Estimates for ideal, clean interfaces

{"compound": "cubic BaMoO3 (111)/hexagonal NbN (10-10) interface", "method": "ML-predicted r2SCAN+rVV10", "interface separation energy [J/m²]": 3}
{"compound": "cubic YMg (100)/rhombohedral Ca2AsI (10-14) interface", "method": "ML-predicted r2SCAN+rVV10", "remark": "this method failed a lab check: work of separation", "interface separation energy [J/m²]": 0.9}
{"compound": "L12 VIr3 (100)/tetragonal Cu2CdSnS4 (001) interface", "method": "ML-predicted r2SCAN+rVV10", "remark": "this method failed a lab check: work of separation", "interface separation energy [J/m²]": 3}
{"compound": "Y (0001)/ScPO4 (100) (zircon structure)", "method": "ML-predicted r2SCAN+rVV10", "remark": "this method failed a lab check: a work of adhesion's change between two substrates", "work of interfacial separation per unit area [J/m²]": 1.4}